Machine-learning estimates, not calculations

Q: What does surrogate r2SCAN+rVV10 give for the lanthanum monoselenide (100)/lead telluride (100) interface (remark: this method failed a lab check: work of separation)?
A: The work of separation per unit area is 0.9 J m-2.

Q: What does surrogate r2SCAN+rVV10 give for tantalum(110) bonded to Zr-terminated zirconium diboride (0001) (remark: this method has passed no lab check, and failed one on pairs that react)?
A: The interface separation energy is 4.6 J m-2.

Q: What does surrogate r2SCAN+rVV10 give for the AlInAs2(100) [zincblende (110)]/calcium orthostannate (010) interface?
A: The work of separation per unit area is 2.1 J m-2.

Task: estimate the surrogate r2SCAN+rVV10 result for Pb(001) on N-ended Ti3AlN(111) (antiperovskite structure) (remark: this method has passed no lab check, and failed one on pairs that react).
Answer: interface separation energy 1.2 J m-2

Task: estimate the surrogate r2SCAN+rVV10 result for Imm2 Cu2GeTe3(121) on Pnma ZrGe(010).
Answer: work of separation per unit area 1.5 J m-2

Task: estimate the surrogate r2SCAN+rVV10 result for P6/mmm VB2(10-11) on Im-3m Cr(111).
Answer: work of separation per unit area 3.8 J m-2

Q: What does surrogate r2SCAN+rVV10 give for the niobium carbide (100)/titanium monoxide (20-1) interface?
A: The work of separation per unit area is 2.4 J m-2.

Task: estimate the surrogate r2SCAN+rVV10 result for the magnesium aluminate (110)/strontium stannate (001) interface.
Answer: work of separation per unit area 2.8 J m-2

Task: estimate the surrogate r2SCAN+rVV10 result for the platinum diselenide (0001)/LaCuO2(01-12) interface (remark: this method failed a lab check: work of separation).
Answer: work of separation per unit area 0.5 J m-2

Q: What does surrogate r2SCAN+rVV10 give for Fm-3m Pt(111) on Pm-3m LuPd(110)?
A: The work of separation per unit area is 4.4 J m-2.

Task: estimate the surrogate r2SCAN+rVV10 result for the hexagonal silicon nitride (0001)/copper(I) chloride (111)A interface.
Answer: work of separation per unit area 1.3 J m-2

Task: estimate the surrogate r2SCAN+rVV10 result for Fm-3m NbN(100) on Cmcm SnSe(111) (remark: this method failed a lab check: work of separation).
Answer: work of separation per unit area 1.2 J m-2

Q: What does surrogate r2SCAN+rVV10 give for the ruthenium(10-10)/ZrIr3(110) interface?
A: The work of separation per unit area is 5.2 J m-2.

Task: estimate the surrogate r2SCAN+rVV10 result for the aluminum arsenide (110)/Bi2Al4O9(010) interface.
Answer: work of separation per unit area 0.8 J m-2

Task: estimate the surrogate r2SCAN+rVV10 result for the zirconium(10-11)/antimony triiodide (0001) interface (remark: this method failed a lab check: work of separation).
Answer: work of separation per unit area 2 J m-2

Q: What does surrogate r2SCAN+rVV10 give for the SrTl(100)/lanthanum monoselenide (100) interface?
A: The work of separation per unit area is 1 J m-2.